In place of calculations or measurements, all entries below give a machine-learned model's estimate of what the named method would yield. Some random noise has been added.

For the best-site segregation energy (interface minus semiconductor interior) for the Cl interstitial at the interface that Si(100) forms with ScPd3 (remark: an idealized interface), the surrogate r²SCAN value is -3.3 eV.
In surrogate HSE06, the E_b (neutral pair from neutral constituents, energy cost of separating the pair) associated with the Fe(i)–P(B) pair in BN (F-43m) is 0.5 eV.
Using surrogate HSE06, we find that the pairing energy for neutral defects (> 0 is attractive) for the complex formed by a substitutional Pt dopant and interstitial Zn in Si (silicon) is 1.98 eV.
Surrogate r²SCAN+rVV10 | the Au(001)/Li2O(110) (antifluorite structure) interface with 5.7 atoms/nm² of F (remark: this method failed a lab check: a work of adhesion's change between two substrates) | relaxed work of separation | 1.4 J/m^2
